# A fitted model's guesses for real and hypothetical materials (not calculations)

Task: estimate the ML-r2SCAN shifted to the HSE06 gap result for Ag3Y3ZrSe8 (space group R-3m).
Answer: refractive index at 589 nm (across c) 3.17

Task: estimate the ML-r2SCAN+rVV10 shifted to the HSE06 gap result for CaMgSbI (space group R-3m).
Answer: refractive index at 589 nm (across c) 2.77

Q: What does ML-r2SCAN shifted to the HSE06 gap give for Ba6AlGaRh2O12 (space group #156)?
A: The refractive index at 589 nm (across c) is 2.08.

Task: estimate the ML-r2SCAN shifted to the HSE06 gap result for LaRhIrO6 (space group P-31c).
Answer: refractive index at 589 nm (across c) 1.90

Q: What does ML-r2SCAN shifted to the HSE06 gap give for Ra3Zn3(TeO6)(PO4)2 (space group P321)?
A: The refractive index at 589 nm (across c) is 1.77.

Q: What does ML-r2SCAN+rVV10 shifted to the HSE06 gap give for RbHPtCl6 (space group #149)?
A: The refractive index at 589 nm (across c) is 1.97.

Q: What does ML-r2SCAN+rVV10 shifted to the HSE06 gap give for K2S2 (space group P-62m)?
A: The refractive index at 589 nm (across c) is 1.72.

Q: What does ML-r2SCAN shifted to the HSE06 gap with spin–orbit coupling give for Rb2CaIBrCl2 (space group #107)?
A: The refractive index at 589 nm (across c) is 1.71.

Task: estimate the ML-r2SCAN+rVV10 shifted to the HSE06 gap result for RbYTe2 (space group R-3m).
Answer: refractive index at 589 nm (across c) 2.77

Task: estimate the ML-r2SCAN shifted to the HSE06 gap result for BaCeV2O8 (space group #119).
Answer: refractive index at 589 nm (across c) 2.15

Task: estimate the ML-r2SCAN+rVV10 shifted to the HSE06 gap result for Ca6AlP5 (space group #193).
Answer: refractive index at 589 nm (across c) 3.08

Q: What does ML-r2SCAN+rVV10 shifted to the HSE06 gap give for Hg3(LaO3)2 (space group #167)?
A: The refractive index at 589 nm (across c) is 2.07.